| Formula | Symmetry | Method | Estimated electronic band gap [eV] |
|---|---|---|---|
| GdLuNa$_2$O$_2$Te$_2$ | I4/m, no. 87 | ML-HSE | 2.65 |
| BiCu$_3$S$_4$ | Pmn2$_1$, no. 31 | ML-GW (G0W0@HSE06) | 0.17 |
| Pb22H36N4O12 | P-1 | ML-HSE | 2.28 |
| Ag$_2$O$_4$PRb | I-42m, no. 121 | ML-HSE | 2.53 |
| Fr3NpSe4 | Cmmm | ML-HSE | 1.03 |
| C$_{12}$H$_{12}$F$_3$NO$_3$S | P1, no. 1 | ML-HSE | 5.10 |
| Al$_3$As$_{18}$GaSi$_{22}$ | R3m, no. 160 | ML-G0W0 with spin-orbit coupling | 1.27 |
| BiNpSe$_4$ | Pmc2$_1$, no. 26 | ML-HSE | 0.75 |
| Bi$_3$CaY$_2$ | P4/mmm, no. 123 | ML-HSE | 0.00 |
| Cd$_2$SeTe | R3m, no. 160 | ML-HSE | 1.04 |
| Ba4Na3Sn2H3O11 | P-4 | ML-HSE | 4.56 |
| Ti3MoN4 | P3m1 | ML-HSE | 0.00 |
| In2CuAgSn5S10 | I4mm | ML-HSE | 0.13 |
| AsGaMg$_2$N$_4$ | I-4, no. 82 | ML-HSE | 3.79 |
| O$_6$RaSr$_2$ | C2/m, no. 12 | ML-HSE | 4.38 |
| SrEuAsBr | R3m | ML-HSE06+D3 | 1.25 |
| Li6MgI8 | Fm-3m | ML-HSE | 4.73 |
| C$_{12}$H$_{14}$I$_2$N$_2$Zn$_8$ | P-1, no. 2 | ML-HSE | 3.46 |
| Pb8Ge7SiO32 | I-4 | ML-HSE | 1.43 |
| S$_4$SeZn$_5$ | I-4m2, no. 119 | ML-G0W0 with spin-orbit coupling | 3.40 |
| FeMoOsV | F-43m, no. 216 | ML-HSE | 0.00 |
| In$_3$Pt$_6$S$_{10}$Se$_5$ | R3m, no. 160 | ML-HSE | 0.00 |
| Ca$_3$Ga$_2$O$_{12}$SiSn$_2$ | I4$_1$/acd, no. 142 | ML-GW (G0W0@r²SCAN) | 5.65 |
| Ge$_2$HgO$_5$ | P-1, no. 2 | ML-HSE | 2.97 |